Machine-learning estimates, not calculations

ML-HSE06 predicts that Ca incorporated on the Si sublattice adjacent to Ti incorporated on the Si sublattice in β-silicon nitride (space group P6_3/m) (remark: shallow levels aren't counted) has a triple acceptor level (3-/2-) below Ec of 0.87 eV. ML-estimated r2SCAN predicts that the W–vacancy pair moving on the Be sublattice in BeO (beryllium oxide) (space group P6_3mc) (wurtzite, doubly negative) has a migration barrier of 2.58 eV.